Estimated by a model fitted to DFT

{"formula": "tetragonal In(101) covered by tetragonal MnGa(001)", "xc": "ML-estimated r2SCAN+rVV10", "work of separation (WoS) [J/m²]": 2.39}
{"formula": "Pnma Nb2C(100) on Pmmn RuB2(100)", "xc": "ML-estimated r2SCAN+rVV10", "work of separation (WoS) [J/m²]": 3.69}
{"formula": "orthorhombic BaBr2(100) covered by orthorhombic TiSi(210)", "xc": "ML-estimated r2SCAN+rVV10", "remark": "this method failed a lab check: work of separation", "work of separation (WoS) [J/m²]": 0.6}
{"formula": "W(110) [Im-3m] covered by TiSi2(010) [Fddd]", "xc": "ML-estimated r2SCAN+rVV10", "work of separation (WoS) [J/m²]": 4.2}
{"formula": "tetragonal Mo3B2(110) covered by hexagonal Sm(0001)", "xc": "ML-estimated r2SCAN+rVV10", "work of separation (WoS) [J/m²]": 3.99}
{"formula": "Rh(001)/B-terminated CuAl2-type Ta2B(001) interface", "xc": "ML-estimated r2SCAN+rVV10", "remark": "this method has passed no lab check, and failed one on pairs that react", "interfacial cleavage energy [J/m²]": 5.63}
{"formula": "monoclinic MgWO4(110) covered by cubic Ta3Al2C(110)", "xc": "ML-estimated r2SCAN+rVV10", "remark": "this method failed a lab check: work of separation", "work of separation (WoS) [J/m²]": 1.67}
{"formula": "Fm-3m Pt(111) on Fddd TiSi2(010)", "xc": "ML-estimated r2SCAN+rVV10", "work of separation (WoS) [J/m²]": 5.02}
{"formula": "tetragonal Ga2AsP(001) [zincblende (100)] covered by orthorhombic BaZnF4(010)", "xc": "ML-estimated r2SCAN+rVV10", "work of separation (WoS) [J/m²]": 0.46}
{"formula": "hexagonal Nb3Se4(10-10) covered by orthorhombic Co2Si(100)", "xc": "ML-estimated r2SCAN+rVV10", "work of separation (WoS) [J/m²]": 2.41}
{"formula": "tetragonal BaS3(101) covered by orthorhombic Ca2GeO4(100)", "xc": "ML-estimated r2SCAN+rVV10", "work of separation (WoS) [J/m²]": 0.66}
{"formula": "tetragonal Cu2CdSnS4(001) covered by cubic ScAl3(100)", "xc": "ML-estimated r2SCAN+rVV10", "remark": "this method failed a lab check: work of separation", "work of separation (WoS) [J/m²]": 1.59}